Rb2PbHgI6 in P1, triclinic by ML-r2SCAN+rVV10 shifted to the HSE06 gap => predicted absorption threshold measured from the band-gap energy 0.237 eV
C12H14Hg2Cl4N2Pb in P21/c, monoclinic by ML-r2SCAN shifted to the HSE06 gap + SOC => predicted absorption threshold measured from the band-gap energy 0.152 eV
ZnCdFe4O8 in R3m, rhombohedral by ML-r2SCAN+U shifted to the HSE06 gap => predicted absorption threshold measured from the band-gap energy 0.393 eV
C14H28N2O6 in P-1, triclinic by ML-r2SCAN+rVV10 shifted to the HSE06 gap => predicted absorption threshold measured from the band-gap energy 0.107 eV
FrTl2BSe3 in P21/m, monoclinic by ML-r2SCAN+rVV10 shifted to the HSE06 gap => predicted absorption threshold measured from the band-gap energy 0.403 eV
PmCrO3 in P213, cubic by ML-r2SCAN+U shifted to the HSE06 gap (remark: 4f levels left out) => predicted absorption threshold measured from the band-gap energy 0.142 eV
Mn8Zn4Te9Se3 in P21/c by ML-r2SCAN+rVV10 shifted to the HSE06 gap => predicted absorption threshold measured from the band-gap energy 0.330 eV
Zn6Pb4S7O7 in Cmc21, orthorhombic by ML-r2SCAN+U shifted to the HSE06 gap => predicted absorption threshold measured from the band-gap energy 0.150 eV
TlLiHfSe3 in C2/c, monoclinic by ML-r2SCAN+rVV10 shifted to the HSE06 gap => predicted absorption threshold measured from the band-gap energy 0.384 eV
Sr3Al2WO9 in P-3m1, trigonal by ML-r2SCAN shifted to the HSE06 gap => predicted absorption threshold measured from the band-gap energy 0.400 eV
Na4InBi4B3 in Cc by ML-r2SCAN+rVV10 shifted to the HSE06 gap => predicted absorption threshold measured from the band-gap energy 0.323 eV
KInSe2 in C2/c, monoclinic by ML-r2SCAN shifted to the HSE06 gap => predicted absorption threshold measured from the band-gap energy 0.074 eV